Surrogate-model predictions for known or invented materials (not calculations):

## amorphous SnO₂-Ga₂O₃-ZnO (26.6 mol% Ga₂O₃ and 17.7 mol% ZnO, balance SnO₂)
ML-r2SCAN results
remark: a learned potential made the glass
static relative permittivity εr: 13

## rhombohedral BiFeO₃(11-20)/wurtzite-derived Zn₂PN₃(100) interface
ML-r2SCAN+rVV10 with HSE06 band edges results
valence-band offset (BiFeO₃ minus Zn₂PN₃): -0.6 eV

## Zn2FeCrO6 in P21/c
ML-r2SCAN+U results
remark: without LO-TO splitting
ω_max(Γ): 708 cm^-1

## Rb₃Li₄Ag₂As₃ in Cc
ML-r2SCAN+rVV10 results
shear modulus μ: 14 GPa